Surrogate-model predictions

surrogate r²SCAN+rVV10 predicts that I4_1/amd Mo2N(101)/F-43m GaSb(100) (remark: this method failed a lab check: work of separation) has a work of separation of 3.32 J/m².
surrogate r²SCAN+rVV10 gives P4/mmm FePd(101)/P6/mmm La10Si8O3(10-10) a work of separation of 2.71 J/m².
surrogate r²SCAN+rVV10 predicts that R-3m CdCN2(01-12)/R-3c AlF3(01-12) has a work of separation of 0.38 J/m².
surrogate r²SCAN+rVV10 predicts that R-3m Bi(0001)/Fm-3m Ir2P(110) has a work of separation of 1.4 J/m².
surrogate r²SCAN+rVV10 gives Im-3m Na(110)/Fm-3m CaS(100) (remark: this method failed a lab check: work of separation) a work of separation of 0.28 J/m².
surrogate r²SCAN+rVV10 predicts that Pm-3m YAg(100) on P63/mmc Ti(10-10) has a work of separation of 2.82 J/m².
surrogate r²SCAN+rVV10 predicts that Pnnm CuSe2(010)/P-4m2 InGaSb2(112) [zincblende (110)] (remark: this method failed a lab check: work of separation) has a work of separation of 0.51 J/m².
surrogate r²SCAN+rVV10 gives Pmmn Cu3Al(001) on P63/mmc Mg(10-10) a work of separation of 2.17 J/m².
surrogate r²SCAN+rVV10 gives Pm-3m Fe4N(100)/I4/mcm Ir3Si(101) a work of separation of 5.09 J/m².
surrogate r²SCAN+rVV10 predicts that P-3m1 Ta2C(0001)/Cmce Ga(111) has a work of separation of 3.72 J/m².
surrogate r²SCAN+rVV10 predicts that Fm-3m RbI(110)/F-43m TiPtGe(110) has a work of separation of 0.73 J/m².
surrogate r²SCAN+rVV10 predicts that I4_1/amd YSi2(001)/C2/m TiO(201) has a work of separation of 2.42 J/m².
surrogate r²SCAN+rVV10 gives P6/mmm YSi2(10-11)/I-4 ZnGa2S4(100) (remark: this method failed a lab check: work of separation) a work of separation of 0.6 J/m².
surrogate r²SCAN+rVV10 predicts that Fd-3m LaNi2(110)/P6_3/mmc Pt2B(0001) has a work of separation of 3.82 J/m².
surrogate r²SCAN+rVV10 predicts that P-6m2 WN(0001)/P6_3/mmc Er(10-11) has a work of separation of 5.53 J/m².
surrogate r²SCAN+rVV10 predicts that I-4 Cu2ZnSnS4(001) on C2221 Y3TaO7(010) has a work of separation of 1.29 J/m².
surrogate r²SCAN+rVV10 gives C2/m TaAs2(20-1)/P-62m Pd2Si(10-10) a work of separation of 2.31 J/m².
surrogate r²SCAN+rVV10 predicts that Fm-3m ThP(100)/P6_3/mmc Ti3AlC2(0001) has a work of separation of 2.7 J/m².
surrogate r²SCAN+rVV10 gives Pm-3n V3Si(100)/Fd-3m SrPd2(111) a work of separation of 2.65 J/m².
surrogate r²SCAN+rVV10 predicts that Pnma PdSi(011)/I4_1/amd Sn(101) has a work of separation of 1.59 J/m².
surrogate r²SCAN+rVV10 predicts that Pm-3m TiRe(111)/Fm-3m GeTe(111) (remark: this method failed a lab check: work of separation) has a work of separation of 3.28 J/m².
surrogate r²SCAN+rVV10 gives P4/mmm NbRu(101)/Cmcm ScSi(111) a work of separation of 3.49 J/m².
surrogate r²SCAN+rVV10 gives Fm-3m Fe3Al(100)/Pnma CaZrO3(010) (remark: this method failed a lab check: work of separation) a work of separation of 1.83 J/m².
surrogate r²SCAN+rVV10 gives P6/mmm LaZn5(10-10)/Fddd RuGa2(111) (remark: this method failed a lab check: work of separation) a work of separation of 2.45 J/m².